Compound; Symmetry; Theory; Remark; Result
Ba3Mg4In4; No. 37; ML-r²SCAN; -; plasma frequency 2.44 eV
crystalline TcN gate electrode on amorphous ZrO2; -; ML-r²SCAN; "a learned potential made the glass; this method failed a lab check"; effective work function 4.15 eV